tetragonal MgPdSr (#129) was studied in ML-r²SCAN, where its cohesive energy equals 3.06 eV/atom.

monoclinic Mn6Pd4Sn20Te5 (#4) was studied in ML-r²SCAN, where its cohesive energy equals 3.36 eV/atom.

Within ML-r2SCAN+rVV10, orthorhombic GdMgRbSe3 (#42) is found to have a cohesive energy of 4.30 eV/atom.

monoclinic O8P2SrTi (#12) was studied in ML-r²SCAN, where its cohesive energy equals 5.98 eV/atom.

trigonal ClGaMgS2 (#150) was studied in ML-r2SCAN+rVV10, where its cohesive energy equals 3.85 eV/atom.

triclinic Ag4AlGeNbS6Te2 (#2) was studied in ML-r2SCAN+rVV10, where its cohesive energy equals 3.84 eV/atom.

Within ML-r²SCAN, hexagonal AgAuC2Ta4 (#187) is found to have a cohesive energy of 7.06 eV/atom.

Within ML-r²SCAN, monoclinic Ga3MnTi6 (#11) is found to have a cohesive energy of 4.36 eV/atom.

La4Ce4CrCuCl10 (P4mm) was studied in ML-r2SCAN+rVV10, where its cohesive energy equals 4.85 eV/atom.

Ba3RhN3 (P-4) was studied in ML-r2SCAN+rVV10, where its cohesive energy equals 4.41 eV/atom.

CaAl3N4H (P21/c) was studied in ML-r²SCAN, where its cohesive energy equals 5.16 eV/atom.

Within ML-r²SCAN, orthorhombic CaMgPt2 (#47) is found to have a cohesive energy of 4.66 eV/atom.

La4HfCo6Ni10 (I222) was studied in ML-r²SCAN, where its cohesive energy equals 4.80 eV/atom.

Within ML-r2SCAN+rVV10, Hf2TiO6 (Pbcn) is found to have a cohesive energy of 7.60 eV/atom.

Within ML-r2SCAN+rVV10, orthorhombic CuLiNaNdOSSe (#59) is found to have a cohesive energy of 4.66 eV/atom.

RbKHfSeS2 (Pmmm) was studied in ML-r2SCAN+rVV10, where its cohesive energy equals 4.57 eV/atom.